Estimates, from a fitted model

compound | ML-estimated melting point [K]
In3Fe5 1283
Sc0.15Zr2.85Au 1643
SBi 959
LaPd2 1627
Lu26V8In9 1473
CBr3 (space group Pnma) 268
Gd2TaI2 1497
TePt8 1631
ZrTa2O7 2236
Rb3SmCl6 (space group Fm-3m) 1073
SrAl2(GeO4)2 1833
CaTiZn2N2O10 1001
Tl3CeBr6 775
NdIn3O6 2155
Rb2ZnS2 1130
CsErO2 2010